Estimated by a model fitted to DFT

Within ML-hybrid DFT (HSE06), the Nb-P pair (Nb$_\text{In}$–P$_\text{Zn}$) in InGaZnO$_{4}$ (P2/m, #10) (ordered mixed crystal) is found to have a binding energy for Nb$_\text{In}$[2+] + P$_\text{Zn}$[+] ⇌ (Nb$_\text{In}$–P$_\text{Zn}$)[3+] (energy released on pairing) of -0.35 eV.

The F-C pair (F$_\text{O}$–C$_\text{i}$) in monoclinic HfO$_{2}$ (P2$_{1}$/c, #14) was studied in ML-predicted hybrid DFT (HSE06), where its binding energy for F$_\text{O}$[+] + C$_\text{i}$[4+] ⇌ (F$_\text{O}$–C$_\text{i}$)[5+] (energy released on pairing) equals -0.95 eV.

Within ML-estimated hybrid DFT (HSE06), the C-Fe pair (C$_\text{Al}$–Fe$_\text{Al}$) in α-Al$_{2}$O$_{3}$ is found to have a binding energy for C$_\text{Al}$[−] + Fe$_\text{Al}$[−] ⇌ (C$_\text{Al}$–Fe$_\text{Al}$)[2−] (energy released on pairing) of 0.97 eV.

Within surrogate hybrid DFT (HSE06), Ag$_\text{i}$ diffusion in ordered ferroelectric HfZrO$_{4}$ (charge state 0) is found to have a migration barrier of 1.14 eV.

Diffusion of the As$_\text{Si}$-V$_\text{Si}$ complex in 4H-SiC (charge state 0) was studied in surrogate DFT (r2SCAN), where its migration barrier equals 4.63 eV.

The Cu-vacancy pair (Cu$_\text{Zr}$–V$_\text{O}$) in m-ZrO$_{2}$ was studied in ML-hybrid DFT (HSE06), where its binding energy for neutral pair from neutral constituents (energy released on pairing) equals 6.76 eV.

The W-Be pair (W$_\text{In}$–Be$_\text{i}$) in c-In$_{2}$O$_{3}$ was studied in estimated hybrid DFT (HSE06) (remark: shallow levels aren't counted), where its trap depth E$_{c}$ − E$_{t}$ (3+/2+) equals 0.2 eV.

Ru$_\text{i}$ diffusion in wurtzite ZnO (charge state +1) was studied in ML-predicted DFT (r2SCAN), where its migration barrier equals 0.85 eV.

Be on Si's site next to interstitial Cu in α-quartz SiO2 (P3221) was studied in surrogate hybrid DFT (HSE06), where its binding energy for Be$_\text{Si}$[−] + Cu$_\text{i}$[+] ⇌ (Be$_\text{Si}$–Cu$_\text{i}$)[0] (energy released on pairing) equals 2.97 eV.

Within surrogate hybrid DFT (HSE06), the C-Fe pair (C$_\text{Si}$–Fe$_\text{i}$) in β-Si$_{3}$N$_{4}$ is found to have a binding energy for C$_\text{Si}$[0] + Fe$_\text{i}$[2+] ⇌ (C$_\text{Si}$–Fe$_\text{i}$)[2+] (energy released on pairing) of 1.86 eV.

Within estimated hybrid DFT (HSE06), the Hf-Se pair (Hf$_\text{Mo}$–Se$_\text{S}$) in 2H-MoS$_{2}$ (P6$_{3}$/mmc, #194) is found to have a binding energy for neutral pair from neutral constituents (energy released on pairing) of 0.06 eV.

Mg on Ga's site next to a vacancy of Ga in wurtzite GaN (P63mc) was studied in ML-predicted hybrid DFT (HSE06) (remark: shallow levels aren't counted), where its trap level E$_{t}$ − E$_{v}$ (3−/4−) equals 2.92 eV.

The Ag-H pair (Ag$_\text{Zn}$–H$_\text{i}$) in cubic ZnSe was studied in surrogate hybrid DFT (HSE06) (remark: shallow levels aren't counted), where its trap level E$_{t}$ − E$_{v}$ (0/2−) equals 2.32 eV.

La on Ge's site next to interstitial N in rutile GeO2 (P42/mnm) was studied in ML-estimated hybrid DFT (HSE06) (remark: shallow levels aren't counted), where its trap level E$_{t}$ − E$_{v}$ (−/2−) equals 3.12 eV.

The N-Cr pair (N$_\text{O}$–Cr$_\text{i}$) in tetragonal rutile SnO$_{2}$ was studied in ML-estimated hybrid DFT (HSE06) (remark: shallow levels aren't counted), where its trap level E$_{t}$ − E$_{v}$ (5+/3+) equals 0.04 eV.

The Cl-Si pair (Cl$_\text{As}$–Si$_\text{Ga}$) in CuAu-I ordered InGaAs$_{2}$ (ordered mixed crystal) was studied in estimated hybrid DFT (HSE06) (remark: shallow levels aren't counted), where its trap level E$_{t}$ − E$_{v}$ (+/−) equals 0.6 eV.

S migration by the interstitial mechanism in CdTe (F-43m) (zinc-blende, charge 0) was studied in surrogate DFT (r2SCAN), where its migration barrier equals 0.55 eV.

Within ML-hybrid DFT (HSE06), Sr on Zn's site next to interstitial N in zinc-blende ZnS (F-43m) (remark: shallow levels aren't counted) is found to have a trap level E$_{t}$ − E$_{v}$ (2+/+) of 0.16 eV.

Diffusion of the N$_\text{Si}$-V$_\text{Si}$ complex in diamond-cubic Si (charge state +1) was studied in ML-DFT (r2SCAN), where its migration barrier equals 2.85 eV.

The C-W pair (C$_\text{Be}$–W$_\text{Be}$) in alpha-BeO was studied in estimated hybrid DFT (HSE06), where its binding energy for C$_\text{Be}$[2−] + W$_\text{Be}$[−] ⇌ (C$_\text{Be}$–W$_\text{Be}$)[3−] (energy released on pairing) equals 2.86 eV.

Within ML-predicted DFT (r2SCAN), Zn$_\text{i}$ diffusion in diamond-cubic C (charge state 0) is found to have a migration barrier of 2.31 eV.

Within surrogate hybrid DFT (HSE06), the I-F pair (I$_\text{Si}$–F$_\text{i}$) in zincblende SiGe (ordered mixed crystal) (remark: shallow levels aren't counted) is found to have a trap level E$_{t}$ − E$_{v}$ (2+/0) of 0.45 eV.

Zr$_\text{i}$ diffusion in hexagonal La$_{2}$O$_{3}$ (charge state +2) was studied in estimated hybrid DFT (HSE06), where its migration barrier equals 1.49 eV.

Within estimated hybrid DFT (HSE06), the O-O pair (O$_\text{As}$–O$_\text{As}$) in zincblende GaAs (F$\bar{4}$3m, #216) (remark: shallow levels aren't counted) is found to have a trap depth E$_{c}$ − E$_{t}$ (2+/0) of 0.87 eV.